Rough figures, taken from calculations and perturbed at random

Hf0.5Zr0.5O2 in hafnia's polar orthorhombic form, with Hf and Zr in alternate (001) planes, Sr-on-Hf substitution as a nearest neighbour of one Ta atom in place of a host Hf atom / approximate HSE06 (remark: Sr_Hf–Ta_Hf(-6) can rearrange into a lower defect; some electrons of Sr_Hf–Ta_Hf(-6) may be the host's own; Sr_Hf–Ta_Hf(-6) may not be converged; some electrons of Ta_Hf(-4) may be the host's own) / energy lowering upon pairing, Sr_Hf(-2) + Ta_Hf(-4) → Sr_Hf–Ta_Hf(-6): -0.43 eV
polar orthorhombic HfO2, Si_Hf-Ta_Hf pair / approximate HSE06 (remark: some electrons of Si_Hf–Ta_Hf(-6) may be the host's own; Si_Hf–Ta_Hf(-6) may not be converged; some electrons of Si_Hf–Ta_Hf(-7) may be the host's own; Si_Hf–Ta_Hf(-7) may not be converged; the host may rearrange around Si_Hf–Ta_Hf(-6)) / ε(-6/-7) referenced to the valence band edge: 5.6 eV